Machine-learning estimates:

[ML-r2SCAN with HSE06 band edges] Cu2HfTe3 (space group C2/m, No. 12), substitutional Br on the Te site (remark: further charges may be stable): charge-state transition level (+1/0) referenced to the VBM = 0.45 eV
[ML-r2SCAN+rVV10 with HSE06 band edges] tin monoselenide (space group Pnma, No. 62), substitutional Cl on the Se site (remark: further charges may be stable): charge-state transition level (+1/0) referenced to the VBM = 0.98 eV
[ML-r2SCAN with HSE06 band edges] silver vanadium oxide (space group C2/m, No. 12), substitutional Rh on the vanadium site (remark: further charges may be stable): charge-state transition level (0/−1) referenced to the VBM = 1.13 eV
[ML-r²SCAN] Sr2Zn5Co3Pd2 (space group Pm, No. 6): E_form = -0.22 eV/atom
[ML-r²SCAN] Au3AlGeS5 (space group I-42m, No. 121): estimated Eg = 0.84 eV
[ML-r2SCAN with HSE06 band edges] Mg2HgTe3 (space group Fdd2), Hg on Mg's site, in the growth that favours it most (remark: further charges may be stable): ΔHf (EF = E_VBM + Eg/2) = 0.02 eV
[ML-r2SCAN with HSE06 band edges] O-terminated diamond(001)–Zr interface (remark: this method failed a lab check): electron barrier height = 3.31 eV
[ML-r2SCAN+rVV10] melt-quenched amorphous Zr0.21Ta0.13C0.66 (2.365 g/cm3) (remark: a learned potential made the glass): modulus of elasticity = 215 GPa
[ML-r2SCAN+rVV10 with HSE06 band edges] sodium bismuth sulfide (space group R-3m, No. 166), Bi antisite on the Na site (remark: further charges may be stable): charge-state transition level (+1/0) referenced to the VBM = 2.04 eV
[ML-r2SCAN+rVV10 with HSE06 band edges] I41/amd ZrSiO4(100) on Ia-3 Y2O3(110): Ev(ZrSiO4) - Ev(Y2O3) = -0.83 eV
[ML-r2SCAN+rVV10] perovskite YScO3(100)/rhombohedral RbLaO2(10-14) (remark: this method failed a lab check): work of interfacial separation = 0.91 J/m2
[ML-r²SCAN] Rb3KRe2N6 (space group C2/m): κL (avg., isotopically pure, 300 K, r2SCAN-BTE) = 1.23 W m-1 K-1
[ML-r2SCAN+rVV10] Pb(111)–Bi2O3(010) interface (remark: this method failed a lab check): work of separation (WoS) = 0.37 J/m2
[ML-r²SCAN] C32H34N4O6 (space group P-1, No. 2), at 300 kelvin: isotopically pure κph = 1.61 W m-1 K-1
[ML-r²SCAN] BaAg3AuCd (space group P-6m2, No. 187): estimated Eg = 0.00 eV
[ML-r²SCAN] BaCdSbF(111) surface (space group P4/nmm, No. 129), from the bulk band edges: valence band maximum below the vacuum level = 3.51 eV
[ML-r²SCAN] HfAl3Si (space group P4/nmm), Hf and Al on each other's sites, charge: 0: close anti-site pair energy = 2.05 eV
[ML-r2SCAN+rVV10] Bi2InTe3 (space group P3m1, No. 156): bulk modulus = 33.3 GPa
[ML-r²SCAN] Ni2PtAl3(201) surface (space group P4/mmm, No. 123): surface energy γ = 1.75 J/m2
[ML-HSE] Ba7Zr(BO3)6 (space group R-3, No. 148), substitutional Er on the Ba site (remark: further charges may be stable; 4f levels left out): charge-state transition level (+1/0) referenced to the VBM = 4.73 eV
[ML-HSE06 + SOC] In0.0625Ga0.9375As0.25Sb0.75/Zn0.375Cd0.1875Mg0.4375Se heterojunction (substrate: InP(001)) (remark: this method failed a lab check): Ec(Zn0.375Cd0.1875Mg0.4375Se) - Ec(In0.0625Ga0.9375As0.25Sb0.75) = 0.02 eV
[ML-r²SCAN] Fe3Ga4Si (space group P-1, No. 2): bulk modulus = 107 GPa
[ML-r2SCAN+rVV10] amorphous Fe58Hf28Al14 oxide (remark: a learned potential made the glass): formation energy = -2.79 eV/atom
[ML-r²SCAN] amorphous Nb55Hf45 oxynitride with 62% N (remark: a learned potential made the glass): total dielectric constant (electronic + ionic) = 29.3